{"compound": "V4Ni2Fe3", "space_group": "P-3m1", "method": "ML-r2SCAN", "formation energy from the elements [eV/atom]": -0.05}